A fitted model's guesses for real and hypothetical materials (not simulated directly):

Calculations on Cu2 F6 La1 (No. 12) with ML-DFT-r2SCAN yield a hydrostatic bulk modulus of 50 GPa.